Crystal, Functional, Remark, Static dielectric constant
"a-Zr–Al–Sr–O–N (21.8 at.% Zr, 11.8 at.% Al, 4.6 at.% Sr, 53.8 at.% O and 8 at.% N)", ML-DFT-r2SCAN, a learned potential made the glass, 18